ML estimates for known or invented materials (not calculations)

We ran ML-r²SCAN+rVV10 on P42/mnm MoO2(100) on Ibam SiSe2(110) (remark: this method failed a lab check) and found that its separation work is 0.1 J/m². We ran ML-r²SCAN+rVV10 on the Ba$_2$TiO$_4$(010)/Li$_3$As(0001) interface (remark: this method failed a lab check) and found that its separation work is 1.0 J/m². When the PdCoO$_2$(0001)/rhombohedral LaAlO$_3$(01$\bar{1}$2) interface is calculated with ML-r²SCAN+rVV10 (remark: this method failed a lab check), the separation work is 2.0 J/m². When the Bi$_2$MgO$_6$(100)/As$_2$O$_5$(100) interface is calculated with ML-r²SCAN+rVV10 (remark: this method failed a lab check), the separation work is 1.5 J/m². We ran ML-r²SCAN+rVV10 on P6/mmm BaAg5(10-10) on Pnna BiNbO4(010) (remark: this method failed a lab check) and found that its separation work is 1.5 J/m². When R-3m Sr3P2O8(0001) on P42/mnm MgF2(110) is calculated with ML-r²SCAN+rVV10 (remark: this method failed a lab check), the separation work is 0.4 J/m². We ran ML-r²SCAN+rVV10 on the Li$_3$P(0001)/XeF$_4$(10$\bar{2}$) interface (remark: this method failed a lab check) and found that its separation work is 3.4 J/m². When the TbMg(100)/ScN(100) interface is calculated with ML-r²SCAN+rVV10 (remark: this method failed a lab check), the separation work is 1.7 J/m². When the Ta$_5$B$_6$(010)/hexagonal NbN(10$\bar{1}$0) interface is calculated with ML-r²SCAN+rVV10 (remark: this method failed a lab check), the separation work is 3.5 J/m². We ran ML-r²SCAN+rVV10 on P63/mmc BN(0001) on I4/m CsAgO(101), fit 3 (remark: this method failed a lab check) and found that its separation work is 0.2 J/m². We ran ML-r²SCAN+rVV10 on the NbO(100)/Sr$_2$ZnN$_2$(001) interface, fit 2 (remark: this method failed a lab check) and found that its separation work is 2.1 J/m². We ran ML-r²SCAN+rVV10 on F-43m CuI(100) on Fm-3m PbS(100) (remark: this method failed a lab check) and found that its separation work is 0.6 J/m². We ran ML-r²SCAN+rVV10 on P-4m2 Si3Ge(112) [diamond structure (110)] on I4/mmm Mn2Au(001) (remark: this method failed a lab check) and found that its separation work is 2.8 J/m². We ran ML-r²SCAN+rVV10 on the Nb$_3$Sn(110)/AgYTe$_2$(001) interface (remark: this method failed a lab check) and found that its separation work is 2.2 J/m². When the Na$_2$S(111)/MgO(100) interface is calculated with ML-r²SCAN+rVV10 (remark: this method failed a lab check), the separation work is 0.3 J/m². When I-42d SiO2(101) on Fm-3m ThN(100) is calculated with ML-r²SCAN+rVV10 (remark: this method failed a lab check), the separation work is 2.6 J/m².